Approximate values: calculated results with some random noise added.

System: a defect pair of interstitial O and a Si atom occupying a Ga lattice site (O$_\text{i}$–Si$_\text{Ga}$) in InGaZnO$_4$ (IGZO) (P2/m, an ordered alloy); functional: approximate HSE06; (2+/+) level relative to the valence band maximum: 0.3 eV.
The predicted upper limit on E$_{mig}$ for 3D diffusion for H migration by the interstitial mechanism in YF3 (Pnma, orthorhombic, charge +1), using approximate r2SCAN, is about 0.1 eV.
This section concerns ruthenium in silver at 450 K, whose solute segregation energy at the strongest trapping site in approximate r2SCAN is about -0.12 eV.
Density functional theory with approximate r²SCAN (VASP, relaxed) puts the electron SBH shift for the Al_Si defect at film site 12 of Si/a-Ti$_{0.62}$Si$_{0.38}$ interface sample 1 (coordination environment: 8 Ti, 1 Si) at 0.1 eV.
Checked the approximate r²SCAN (VASP, relaxed) E$_{seg}$ relative to the bulk for interstitial Ga in the amorphous film of an a-Ti$_{0.50}$(Si,Ge)0.50/Si$_{0.5}$Ge$_{0.5}$ contact (site 1, 3 Ge and 2 Si neighbors, sample 15) and got -0.46 eV.
For orthorhombic Sr$_2$PdO$_3$(001) on a rhombohedral RbHoSe$_2$(0001) substrate, approximate r²SCAN+rVV10 gives the W$_{sep}$ as 0.24 J m⁻².
The approximate r2SCAN functional places the work of separation with slabs frozen at the interface geometry for Tl3Fe on amorphous Al2O3 (remark: a learned potential made the glass) at 0.27 J m⁻².
With approximate r2SCAN, the 3D migration barrier for diffusion of interstitial Ni in bixbyite scandium oxide (Ia$\bar{3}$, q=0) is 0.3 eV.
With the approximate HSE06 functional, the segregation energy relative to bulk germanium for the Ge/Si(001) heterostructure with an interfacial Ge or Si atom replaced by N (1.69×10¹⁴ per cm²) (remark: another sort of site lies lower) works out to -0.47 eV.
In this work, the E$_{seg}$ relative to the bulk for Al_Si at the a-Mo$_{0.33}$Si$_{0.67}$/Si contact (plane 4, site 1, 4 Si neighbours, sample 1) at the approximate r²SCAN (VASP, relaxed) level is -0.49 eV.
The approximate r²SCAN+rVV10 with HSE06 band edges result for the valence band lineup (WSeS measured from InSe) of indium monoselenide/tungsten sulfoselenide bilayer (remark: this method failed a lab check: barrier for holes) is 0.17 eV.
The metastable (-/2-) level relative to the valence band maximum that approximate r2SCAN assigns to a defect pair of the H interstitial and a Si antisite on the N site (H$_\text{i}$–Si$_\text{N}$) in β-silicon nitride (P6$_3$/m) is about 3.4 eV.
When a defect pair of the Cl interstitial and a Sb substitutional (Cl$_\text{i}$–Sb$_\text{Si}$) in Si (silicon) is treated with approximate HSE06, the E$_b$ (positive if bound) for neutral pair from neutral constituents is 0.6 eV.
